Formula & Theory & Remark & Interfacial work of separation [J/m2] \\
\hline
Al3Sc(111)/Nb-terminated aluminium diboride-structured NbB2(0001) interface & ML-r²SCAN+rVV10 & this method failed a lab check & 4.02 \\
Pd(111)/fluorite-structured ThO2(111) interface & ML-r²SCAN+rVV10 & this method failed a lab check & 1.33 \\
Cr(110) on CaWO4(112) (scheelite structure) & ML-r²SCAN+rVV10 & this method failed a lab check & 1.35 \\
Pd(111)/molybdite-structured MoO3(100) interface & ML-r²SCAN+rVV10 & this method failed a lab check & 0.72 \\
Ni(111)/rock salt-structured TiC(001) interface & ML-r²SCAN+rVV10 & this method failed a lab check & 3.44 \\
Zn(0001)/W-terminated CuAl2-structured W2B(001) interface & ML-r²SCAN+rVV10 & this method failed a lab check & 3.31 \\
Au(111)/δ-MoN-structured MoN(10−11) interface & ML-r²SCAN+rVV10 & this method failed a lab check & 2.40 \\
CuAu(101)/C(0001) (graphite type) interface & ML-r²SCAN+rVV10 & this method failed a lab check & 0.47 \\
Ru(0001)/ruthenium diboride-structured RuB2(210) interface & ML-r²SCAN+rVV10 & this method failed a lab check & 4.25 \\
Sb(0001)/delafossite-structured PtCoO2(01−12) interface & ML-r²SCAN+rVV10 & this method failed a lab check & 0.95 \\
Al3Sc(111)/trigonal boria-structured B2O3(01−11) interface & ML-r²SCAN+rVV10 & this method failed a lab check & 0.32 \\
Mo(110)/rock salt-structured BaO(110) interface & ML-r²SCAN+rVV10 & this method failed a lab check & 1.63 \\